Learned estimates of DFT results for possibly hypothetical materials (not simulated directly).

## rhombohedral Ba3Nb2O8(01-12)/orthorhombic strontium zirconate (101) stack
ML-r²SCAN+rVV10 with HSE06 band edges results
valence band offset (film relative to the substrate): -0.5 eV